Estimates from a network trained on simulations for known or invented materials (not simulated directly).

Ta(110)/CrB-type YSi(010) interface / ML-r²SCAN+rVV10 / spacing: 2.36 Å
Au(001)/GeO₂(110) (rutile type) interface / ML-r²SCAN+rVV10 / spacing: 2.07 Å
Cu(001) on TiO2(101) (rutile structure) / ML-r²SCAN+rVV10 / spacing: 1.73 Å
Pt(111)/CrB-type YSi(010) interface / ML-r²SCAN+rVV10 / spacing: 2.12 Å
Tl(0001)/B-terminated aluminium diboride-type TaB₂(0001) interface / ML-r²SCAN+rVV10 / spacing: 2.55 Å
Mo(110)/C(111) (diamond type) interface / ML-r²SCAN+rVV10 / spacing: 2.00 Å
Pt(111) on MoB(110) (α-MoB structure) / ML-r²SCAN+rVV10 / spacing: 1.66 Å
Cr(110) on YVO4(100) (zircon structure) / ML-r²SCAN+rVV10 / spacing: 1.37 Å
Cu(001)/orthorhombic perovskite-type NaTaO₃(001) interface / ML-r²SCAN+rVV10 / spacing: 1.75 Å
Hf(0001)/TaN-terminated ε-Fe2N-type Ta₂N(112̄1) interface / ML-r²SCAN+rVV10 / spacing: 2.26 Å
Ta(110) on V2C(111) (ζ-Fe2N structure) / ML-r²SCAN+rVV10 / spacing: 1.48 Å
Pt(001) on AlPO4(10−12) (berlinite structure) / ML-r²SCAN+rVV10 / spacing: 1.92 Å
Pd(001) on ZnTiO3(0001) (ilmenite structure) / ML-r²SCAN+rVV10 / spacing: 1.86 Å
Rh(001) on PbF2(111) (fluorite structure) / ML-r²SCAN+rVV10 / spacing: 2.03 Å
Rh(001) on MoSi2(110) (molybdenum disilicide structure) / ML-r²SCAN+rVV10 / spacing: 1.93 Å
Ni(111)/bismite-type Bi₂O₃(1̄01) interface / ML-r²SCAN+rVV10 / spacing: 1.83 Å
Tl(0001)/fluorite-type NiSi₂(110) interface / ML-r²SCAN+rVV10 / spacing: 2.59 Å
Os(0001)/orthorhombic perovskite-type NaTaO₃(001) interface / ML-r²SCAN+rVV10 / spacing: 1.75 Å
CuPd(110)/FeB-type TiSi(210) interface / ML-r²SCAN+rVV10 / spacing: 1.66 Å
Cu(001)/X2 oxyorthosilicate-type Y₂SiO₅(1̄11) interface / ML-r²SCAN+rVV10 / spacing: 1.84 Å
Cr(110)/Y-terminated aluminium diboride-type YB₂(112̄1) interface / ML-r²SCAN+rVV10 / spacing: 1.83 Å
Sn(100)/thortveitite-type Sc₂Si₂O₇(111) interface / ML-r²SCAN+rVV10 / spacing: 2.51 Å
Sb(0001) on RuB2(210) (ruthenium diboride structure) / ML-r²SCAN+rVV10 / spacing: 1.50 Å
Ru(0001)/rock salt-type KBr(001) interface / ML-r²SCAN+rVV10 / spacing: 2.82 Å